Machine-learning estimates, not calculations

- monoclinic HfO2, tin–carbon defect pair (Sn_Hf–C_i): ML-predicted HSE06 (remark: shallow levels aren't counted) (0/2−) charge transition level above the VBM 3.58 eV
- 4H-SiC, chlorine–oxygen defect pair (Cl_Si–O_i): ML-HSE06 (remark: shallow levels aren't counted) (+/0) charge transition level above the VBM 2.26 eV